Estimated by a model fitted to DFT

TiTe$_{2}$(0001) (P-3m1)/Ca$_{4}$P$_{2}$O(110) (I4/mmm) junction by ML-r2SCAN+rVV10 (remark: this method failed a lab check: work of separation) -> ideal work of separation 0.5 J/m²
Fm-3m BaSe(100) on I-42d CuBS2(101) by ML-r2SCAN+rVV10 -> ideal work of separation 0.9 J/m²
CuGaS$_{2}$(110) (I-42d)/PdS(101) (P4$_{2}$/m) junction by ML-r2SCAN+rVV10 -> ideal work of separation 1.1 J/m²
RuO$_{2}$(110) (P4$_{2}$/mnm)/Dy$_{2}$O$_{2}$Te(101) (I4/mmm) junction by ML-r2SCAN+rVV10 (remark: this method failed a lab check: work of separation) -> ideal work of separation 1.8 J/m²
P-6m2 WN(0001) on Fm-3m Ag(111) by ML-r2SCAN+rVV10 -> ideal work of separation 3.5 J/m²
Sr$_{2}$Ru$_{3}$O$_{10}$(10-1) (C2/m)/Cu$_{6}$Sn$_{5}$(001) (C2/c) junction by ML-r2SCAN+rVV10 -> ideal work of separation 1.8 J/m²
Ta$_{2}$Se$_{3}$(10-1) (P2$_{1}$/m)/CoSn$_{2}$(100) (I4/mcm) junction by ML-r2SCAN+rVV10 -> ideal work of separation 0.6 J/m²
Nd(0001) (P6$_{3}$/mmc)/Ta$_{2}$C(01-11) (P-3m1) junction by ML-r2SCAN+rVV10 -> ideal work of separation 2.7 J/m²
Au(111)–Li$_{2}$CO$_{3}$(001) interface by ML-r2SCAN+rVV10 (remark: this method failed a lab check: a work of adhesion's change between two substrates) -> ideal work of separation 0.4 J/m²
Sr$_{3}$SnO(100) (Pm-3m)/NbP(001) (I4$_{1}$md) junction by ML-r2SCAN+rVV10 -> ideal work of separation 2.1 J/m²
CuGaSe$_{2}$(101) (I-42d)/CuScO$_{2}$(11-22) (P6$_{3}$/mmc) junction by ML-r2SCAN+rVV10 -> ideal work of separation 1.3 J/m²
TaRu(101) (P4/mmm)/CrO$_{2}$(110) (P4$_{2}$/mnm) junction by ML-r2SCAN+rVV10 -> ideal work of separation 3.9 J/m²
LiGa(111) (Fd-3m)/LaMg(111) (Pm-3m) junction by ML-r2SCAN+rVV10 -> ideal work of separation 1.5 J/m²
MnPd(001) (P4/mmm)/ZnSe$_{2}$(100) (Pa-3) junction by ML-r2SCAN+rVV10 (remark: this method failed a lab check: work of separation) -> ideal work of separation 2.4 J/m²
Cmc21 MoP2(010) on C2/m Ni3Sn4(100) by ML-r2SCAN+rVV10 -> ideal work of separation 2.5 J/m²
BN(0001) (P6$_{3}$/mmc)/BaS(100) (Fm-3m) junction by ML-r2SCAN+rVV10 -> ideal work of separation 0.4 J/m²
Mo$_{3}$Ge(100) (Pm-3n)/Cr$_{3}$Si(100) (Pm-3n) junction by ML-r2SCAN+rVV10 -> ideal work of separation 4.4 J/m²
P63/mmc NbSe2(0001) on I4/mmm ZrAl3(001) by ML-r2SCAN+rVV10 -> ideal work of separation 1.4 J/m²
Co(10-10) (P6$_{3}$/mmc)/YPt$_{3}$(100) (Pm-3m) junction by ML-r2SCAN+rVV10 -> ideal work of separation 3.5 J/m²
Pnma YAlO3(001) on Pm-3m Sr3BiN(110) by ML-r2SCAN+rVV10 -> ideal work of separation 1 J/m²
I4/mmm TaNi2(110) on Fm-3m HfN(100) by ML-r2SCAN+rVV10 -> ideal work of separation 3.2 J/m²
Fd-3m LaRh2(110) on P63mc ZnO(11-20) by ML-r2SCAN+rVV10 (remark: this method failed a lab check: work of separation) -> ideal work of separation 2.3 J/m²
Ni$_{3}$N(11-21) (P6$_{3}$22)/LaCuOSe(101) (P4/nmm) junction by ML-r2SCAN+rVV10 (remark: this method failed a lab check: work of separation) -> ideal work of separation 1.6 J/m²
RbAgO(101) (I4/mmm)/Ba$_{3}$MgNb$_{2}$O$_{9}$(0001) (P-3m1) junction by ML-r2SCAN+rVV10 -> ideal work of separation 1 J/m²
Ti$_{2}$C(100) (Fd-3m)/TaN(10-10) (P-6m2) junction by ML-r2SCAN+rVV10 -> ideal work of separation 2.5 J/m²
Au(100) (Fm-3m)/ErSb(100) (Fm-3m) junction by ML-r2SCAN+rVV10 -> ideal work of separation 1.8 J/m²
ZrSi$_{2}$(001) (Cmcm)/NbB$_{2}$(10-11) (P6/mmm) junction by ML-r2SCAN+rVV10 -> ideal work of separation 2.6 J/m²
HfO$_{2}$(110) (Pca2$_{1}$)/Sr$_{3}$BiN(110) (Pm-3m) junction by ML-r2SCAN+rVV10 -> ideal work of separation 1.5 J/m²
PtSi(101) (Pnma)/Nb$_{5}$Se$_{4}$(110) (I4/m) junction by ML-r2SCAN+rVV10 -> ideal work of separation 1.5 J/m²
Mo(111) (Im-3m)/GeSe(001) (Pnma) junction by ML-r2SCAN+rVV10 (remark: this method failed a lab check: work of separation) -> ideal work of separation 2.9 J/m²
TbHg(110) (Pm-3m)/PtSn(10-11) (P6$_{3}$/mmc) junction by ML-r2SCAN+rVV10 -> ideal work of separation 2.8 J/m²
Ibam V6Si5(010) on R3m ZrCl2(0001) by ML-r2SCAN+rVV10 (remark: this method failed a lab check: work of separation) -> ideal work of separation 0.3 J/m²